Approximate values from a learned model for known or invented materials.

[ML-r2SCAN with HSE06's shift] amorphous Ti0.67Sn0.17Zr0.16O2 (remark: a learned potential made the glass; this method failed a lab check): predicted Tauc-plot optical bandgap = 4.00 eV